Source of all values: a machine-learned model estimating the named method's output, not calculations or measurements. Some random noise has been added.

The relaxed separation energy per unit area for the Ag(001)/MoB2(10-14) (rhombohedral MoB2 structure) interface with an amount of B equivalent to 2/3 ML (remark: this method has passed no lab check, and failed one on pairs that react), according to ML-r2SCAN+rVV10, is about 2.30 J/m².
If you need the relaxed separation energy per unit area for a film of Sn(100) on MoSi-ended A15-type Mo3Si(001) with 3.2 N atoms per square nanometre at the interface (remark: not checked against measurements), ML-r2SCAN gives 1.0 J/m2.
Result for CuZn(110) bonded to Zr-ended Zr2SnC(0001) (211 MAX structure) with Zr at a coverage of 0.56 ML in between (remark: not checked against measurements), ML-r2SCAN level, work of separation after relaxation: 2.94 J/m2.
When Cu(111) in contact with orthorhombic perovskite-type LaGaO3(100) across an interface containing 10.9 B atoms per square nanometre (remark: not checked against measurements) is treated with ML-r2SCAN, the relaxed separation work (lower of the values for leaving the impurity on the film or on the substrate) is 1.6 J/m².
We report the ML-r2SCAN relaxed separation work (lower of the values for leaving the impurity on the film or on the substrate) for the Sb(0001)/B-ended HfB2(0001) (aluminium diboride structure) interface with N at 3/4 monolayer coverage (remark: not checked against measurements) as 0.2 J/m2.
The ML-r2SCAN+rVV10 number for the relaxed work of separation of Pt(001) on tetragonal zirconia-type ZrO2(001) with Mg impurities at 1.2e15 cm⁻² where the two meet (remark: this method failed a lab check: a work of adhesion's change between two substrates) is 1.9 J/m².
ML-r2SCAN+rVV10 puts the film-substrate work of separation (including relaxation, with the impurity remaining on the surface where it is more stable) for a film of Al(111) on TaB(111) (CrB structure) with a sheet density of 6.1e14 F atoms per cm² at the interface (remark: this method has passed no lab check, and failed one on pairs that react) at 2.0 J/m2.
For Au(001)/rutile-type IrO2(110) with 12.5 S atoms per square nanometre between film and substrate (remark: this method has passed no lab check, and failed one on pairs that react), ML-r2SCAN+rVV10 gives the separation energy per unit area (after relaxation, impurity kept on the side that minimizes the energy) as 0.91 J/m².
Estimated relaxed separation work (lower of the values for leaving the impurity on the film or on the substrate) for the Ni(111)/Pt-ended PtCoO2(0001) (delafossite structure) boundary decorated with Ti impurities at 8.3e14 cm⁻² (remark: this method has passed no lab check, and failed one on pairs that react) (ML-r2SCAN+rVV10): 4.0 J/m².
